Machine-learning estimates for known or invented materials:

When Bi26Sb26Se34Te14 glass is calculated with ML-r2SCAN+rVV10 (remark: a learned potential made the glass), the density is 6.20 g/cc.
When glassy B12Co75Y13 is calculated with ML-DFT (r2SCAN) (remark: a learned potential made the glass), the density is 7.52 g/cc.
We ran ML-r2SCAN+rVV10 on Sn0.69Ga0.19Zn0.12O1.785 glass (remark: a learned potential made the glass) and found that its density is 6.32 g/cc.
When As8Ge29Te63 glass is calculated with ML-r2SCAN+rVV10 (remark: a learned potential made the glass), the density is 5.36 g/cc.
We ran ML-r2SCAN+rVV10 on Sn0.53Si0.28W0.19O2.19 glass (remark: a learned potential made the glass) and found that its density is 5.22 g/cc.
We ran ML-r2SCAN+rVV10 on Si0.7Al0.3OxNy glass (N/(N+O) = 0.22) (remark: a learned potential made the glass) and found that its density is 2.65 g/cc.
We ran ML-r2SCAN+rVV10 on Ge18Sb29Se53 glass (remark: a learned potential made the glass) and found that its density is 5.03 g/cc.
We ran ML-r2SCAN+rVV10 on Si0.61Zr0.39OxNy glass (N/(N+O) = 0.23) (remark: a learned potential made the glass) and found that its density is 3.69 g/cc.
When glassy B6Co46Fe44P4 is calculated with ML-DFT (r2SCAN) (remark: a learned potential made the glass), the density is 8.00 g/cc.
We ran ML-r2SCAN+rVV10 on Si0.94Ba0.06OxNy glass (N/(N+O) = 0.3) (remark: a learned potential made the glass) and found that its density is 2.75 g/cc.
When Zn0.6Ga0.21W0.19O1.485 glass is calculated with ML-r2SCAN+rVV10 (remark: a learned potential made the glass), the density is 5.83 g/cc.
We ran ML-DFT (r2SCAN) on amorphous Co77Zr7Ta10Cu6 (remark: a learned potential made the glass) and found that its density is 9.92 g/cc.
We ran ML-DFT (r2SCAN) on amorphous Fe51B21Zr28 (remark: a learned potential made the glass) and found that its density is 6.93 g/cc.
When Si0.77Mg0.23OxNy glass (N/(N+O) = 0.35) is calculated with ML-r2SCAN+rVV10 (remark: a learned potential made the glass), the density is 2.75 g/cc.
When Hf0.8Si0.2OxNy glass (N/(N+O) = 0.42) is calculated with ML-r2SCAN+rVV10 (remark: a learned potential made the glass), the density is 8.71 g/cc.
When Se12Te40Zn48 glass is calculated with ML-r2SCAN+rVV10 (remark: a learned potential made the glass), the density is 5.37 g/cc.